Machine-learning estimates, not calculations

monoclinic HfO2 (P2_1/c, no. 14), F-on-O substitution next to a Li interstitial
functional: ML-estimated HSE06
association energy for neutral defects (energy cost of separating the pair): 0.73 eV

4H-SiC, Pt-on-Si substitution next to a Sc-on-C substitution
functional: ML-predicted HSE06
association energy for Pt_{Si}[0] + Sc_{C}[+2] -> (Pt_{Si}–Sc_{C})[+2] (energy cost of separating the pair): 1.85 eV